Estimated by a model fitted to DFT

* Nb₂O₅(110) covered by CoAl(110): ML-estimated r²SCAN+rVV10 (remark: this method failed a lab check: a work of adhesion's change between two substrates) W_sep 1.24 J/m²
* P63/mmc Ti(0001) on Pm-3n V3Ge(111): ML-estimated r²SCAN+rVV10 W_sep 4.38 J/m²
* orthorhombic LaScO₃(100) on an orthorhombic CoAsS(010) substrate: ML-estimated r²SCAN+rVV10 W_sep 1.08 J/m²
* P-4m2 CdZnTe2(100) [zincblende (110)] on Pna21 ZnCl2(010): ML-estimated r²SCAN+rVV10 W_sep 0.48 J/m²
* I4/mmm Mn2Au(110) on Im-3m Nb(100): ML-estimated r²SCAN+rVV10 W_sep 3.22 J/m²
* rhombohedral Sb(011̄5) on a L10 NbIr(110) substrate: ML-estimated r²SCAN+rVV10 W_sep 2.54 J/m²
* AuCu3-type TmIn₃(100) on a hexagonal NbSe₂(0001) substrate: ML-estimated r²SCAN+rVV10 W_sep 1.46 J/m²
* Pnma NiSi(111) on P4/mbm Hf3Ge2(110): ML-estimated r²SCAN+rVV10 W_sep 4.02 J/m²